Q: What does ML-r²SCAN shifted to the HSE06 gap give for Ba1 F5 Ga1 [P2₁]?
A: The refractive index at 589 nm is 1.51.

Task: estimate the ML-DFT-r2SCAN result for Ga2 Mg4 Pd4 Pt1 [P3̄m1].
Answer: highest plasma frequency 6.31 eV